A fitted model's guesses for materials that may not exist (not first-principles results)

We ran ML-DFT (r2SCAN) on the (121) surface of Y6O8S (Pbam) and found that its ionization potential (IP) is 4.93 eV.